1. YRu₃ (P6₃/mmc): ML-DFT-r2SCAN K_0 192 GPa